{"formula": "Pb(001) on LiYF4(112) (scheelite structure)", "xc": "ML-r²SCAN+rVV10 with HSE06 band edges", "electron barrier [eV]": 3.77}
{"formula": "SrIn2O4", "sg": "Fd-3m", "xc": "ML-r²SCANh", "electronic permittivity": 3.57}